Estimates for ideal, clean interfaces

{"compound": "cubic PdCu3 (100)/trigonal Ge2Sb2Te5 (0001) interface", "method": "surrogate r2SCAN+rVV10", "remark": "this method failed a lab check: work of separation", "ideal work of separation (W_sep) [J/m^2]": 1.33}
{"compound": "orthorhombic Ag2O3 (110)/orthorhombic ScAlN2 (010) [wurtzite (10-10)] interface", "method": "surrogate r2SCAN+rVV10", "ideal work of separation (W_sep) [J/m^2]": 3.46}
{"compound": "cubic YAg (111)/hexagonal K3P (0001) interface", "method": "surrogate r2SCAN+rVV10", "remark": "this method failed a lab check: work of separation", "ideal work of separation (W_sep) [J/m^2]": 0.77}
{"compound": "P4/mbm Nb3B2(110) on F-43m GaN(110)", "method": "surrogate r2SCAN+rVV10", "remark": "this method failed a lab check: work of separation", "ideal work of separation (W_sep) [J/m^2]": 3.82}
{"compound": "tetragonal AgAlSe2 (101)/cubic NaBr (110) interface", "method": "surrogate r2SCAN+rVV10", "ideal work of separation (W_sep) [J/m^2]": 0.37}
{"compound": "tetragonal RuIn3 (001)/cubic C (100) interface", "method": "surrogate r2SCAN+rVV10", "ideal work of separation (W_sep) [J/m^2]": 1.76}
{"compound": "cubic Pt (100)/cubic YN (100) interface", "method": "surrogate r2SCAN+rVV10", "remark": "this method failed a lab check: work of separation", "ideal work of separation (W_sep) [J/m^2]": 2.67}
{"compound": "cubic SrMg (111)/cubic ThSe (100) interface", "method": "surrogate r2SCAN+rVV10", "ideal work of separation (W_sep) [J/m^2]": 0.88}
{"compound": "AlF3 (10−10)/Al3Sc (111) interface", "method": "surrogate r2SCAN+rVV10", "remark": "this method failed a lab check: a work of adhesion's change between two substrates", "separation work [J/m^2]": 0.83}
{"compound": "tetragonal Nb4O5 (100)/cubic ZrO2 (111) interface", "method": "surrogate r2SCAN+rVV10", "remark": "this method failed a lab check: work of separation", "ideal work of separation (W_sep) [J/m^2]": 1.75}
{"compound": "cubic Ir (111)/cubic PtAl (111) interface", "method": "surrogate r2SCAN+rVV10", "ideal work of separation (W_sep) [J/m^2]": 3.99}
{"compound": "P4/mbm Mo3B2(100) on P6/mmm AlB2(10-12)", "method": "surrogate r2SCAN+rVV10", "ideal work of separation (W_sep) [J/m^2]": 4.73}